| formula | space group | method | work function φ [eV] |
|---|---|---|---|
| Zr₄Fe₄Si₇ (211) surface | I4/mmm | ML-r2SCAN | 4.1 |
| Zn₅Nb₅Rh₂ (111̄) surface | C2/m | ML-r2SCAN | 4.1 |